The numbers that follow are not calculations or measurements: all are machine-learned estimates of what the specified method would give. Some random noise has been added.

For Zn at an interstitial site held at a vacancy with three As on neighbouring lattice sites in Ge (remark: all defects neutral), we find the ML-estimated HSE06 hybrid DFT incremental interstitial binding energy to be 4.0 eV.
The table lists the ML-estimated r2SCAN meta-GGA best-site segregation energy (interface minus semiconductor interior) for F at an interstitial site in the interfacial region of NiZn/Si(001) (remark: an idealized interface) as about -1.8 eV.
With exchange and correlation described by ML-estimated r²SCAN+rVV10, the relaxed separation work for Ag(001) in contact with anti-anatase-type Mo2N(001) across an interface containing 2.8 atoms/nm² of B (remark: this method has passed no lab check, and failed one on pairs that react) is 1.9 J/m².
For the complex formed when a single Hf interstitial joins the Mg4V complex in diamond cubic Si (Fd-3m), we find the ML-estimated HSE06 hybrid DFT neutral-interstitial binding energy to be 2.2 eV.
